Machine-learning estimates, not calculations

{"compound": "In(101)/bixbyite-structured Sc2O3(110) stack", "method": "ML-estimated r2SCAN+rVV10", "remark": "this method failed a lab check: a work of adhesion's change between two substrates", "W_sep [J m⁻²]": 0.76}
{"compound": "Ir(001)/Si-terminated 312 MAX-structured Ti3SiC2(0001) stack", "method": "ML-estimated r2SCAN+rVV10", "remark": "this method has passed no lab check, and failed one on pairs that react", "W_sep [J m⁻²]": 6.05}